Estimates, from a fitted model

ML-estimated formation enthalpy [eV per atom]
SbAg<sub>2</sub>: 0.01
scandium boride (Sc<sub>2</sub>B): -0.52
Zr-Ti compound Zr<sub>2</sub>Ti: -0.04
SrRhNO [P2<sub>1</sub>/c]: -1.28
Y<sub>4</sub>O<sub>5</sub>F<sub>2</sub> [P2<sub>1</sub>]: -4.11
lanthanum aluminum oxide (La<sub>3</sub>AlO<sub>6</sub>) [Cmc2<sub>1</sub>]: -3.72
erbium aluminate: -3.77
cesium sodium lutetium fluoride (Cs<sub>2</sub>NaLuF<sub>6</sub>): -3.61